Neural-network predictions for materials that may not exist (not simulated directly):

formula, space group, method, predicted band gap Eg [eV]
SnCu2ZnMgSe5, "I-42m, tetragonal", ML-GW (G0W0 from r²SCAN), 0.52